Surrogate-model predictions for materials that may not exist (not calculations)

Mg6MnO8 in C222_1, no. 20 was studied in ML-DFT-r2SCAN, where its electronic permittivity equals 3.61.

Within ML-DFT-HSE06, WMoSeS3 in P3m1, no. 156 is found to have an electronic permittivity of 11.2.

MgAl3SiP5 in C222, no. 21 was studied in ML-DFT-HSE06, where its electronic permittivity equals 7.31.

Within ML-DFT-r2SCAN, CaBiZnVO6 in P222, no. 16 is found to have an electronic permittivity of 4.41.

TlNa2Sc(PO4)2 in P-3m1 was studied in ML-DFT-r2SCAN, where its electronic permittivity equals 3.07.

ScSbO4 in C2/c, no. 15 was studied in ML-DFT-HSE06, where its electronic permittivity equals 4.11.

Ba3Mg4Zn9S16 in C2, no. 5 was studied in ML-DFT-HSE06, where its electronic permittivity equals 4.78.

NiAg2S2 in P-3m1, no. 164 was studied in ML-DFT-r2SCAN, where its electronic permittivity by r2SCAN equals 13.1.

Lu2Nb3S2I3Cl8 in Pnma, no. 62 was studied in ML-DFT-r2SCAN, where its electronic permittivity by r2SCAN equals 4.88.

Within ML-DFT-r2SCAN, Li9NO3 in Pm-3m, no. 221 is found to have an electronic permittivity of 3.35.

Within ML-DFT-r2SCAN, BaNd2ZnS5 in I4/mcm, no. 140 is found to have an electronic permittivity of 6.49.

Within ML-r2SCAN and r2SCAN+rVV10, CaCuAs in P3, no. 143 is found to have an electronic permittivity of 13.7.

Within ML-DFT-HSE06, BaScO2F in P4/mmm, no. 123 is found to have an electronic permittivity of 3.62.

Nb4As6Pt5O30 in P-1, no. 2 was studied in ML-DFT-HSE06, where its electronic permittivity equals 4.51.

Within ML-DFT-r2SCAN, Y2InSbO7 in Imma, no. 74 is found to have an electronic permittivity by r2SCAN of 3.99.

IrAsS in P213 was studied in ML-DFT-r2SCAN, where its electronic permittivity by r2SCAN equals 13.8.